A fitted model's guesses for materials that may not exist (not simulated directly)

ML-r²SCAN+rVV10 run on LaMgSiPS₆ in P1, V_S (q = 0) defect, S-rich limit finished: formation energy = 1.75 eV
ML-r²SCAN run on ReTi–a-HfO₂ interface (remark: a learned potential made the glass) finished: unrelaxed work of separation = 3.69 J/m²
ML-r²SCAN run on Ni₆₉Fe₂₈Si₃ amorphous alloy (at.%) (remark: a learned potential made the glass; the modulus is about 15% above a fully relaxed glass's) finished: Young's modulus = 134 GPa
ML-HSE06 + spin-orbit coupling run on In0.375Ga0.625As0.875Sb0.125/In0.75Ga0.25As0.875P0.125 on InP(001) (remark: this method failed a lab check) finished: hole barrier from the first layer into the second = 0.16 eV
ML-HSE run on MgGeP₂ (magnesium germanium diphosphide) in I-42d, Pᵢ defect (remark: further charges may be stable) finished: transition level above valence band (+1/0) = 0.86 eV
ML-r²SCAN+rVV10 with HSE06 band edges run on Pa-3 ZnSe2(100) on Fd-3m Al(100) finished: valence offset (film less substrate) = 0.30 eV
ML-r²SCAN run on amorphous Y63Si32Ti5 oxide (remark: a learned potential made the glass) finished: formation energy = -3.47 eV/atom
ML-r²SCAN with HSE06's shift run on amorphous Al55Hf35Sr10 oxide (remark: a learned potential made the glass; this method failed a lab check) finished: predicted Tauc gap = 5.79 eV
ML-r²SCAN run on ScGa₂PN₄(100) in I-42m, from the bulk band edges finished: ionization energy = 5.07 eV
ML-HSE run on Rb2V3O6 in C2/m finished: predicted band gap = 1.41 eV
ML-r²SCAN run on Mn₇GePdC in C2/c finished: predicted band gap = 0.00 eV
ML-r²SCAN with HSE06's shift run on a-As₅Se₈₃S₁₂ (at.%) (remark: a learned potential made the glass; this method failed a lab check) finished: predicted Tauc gap = 1.53 eV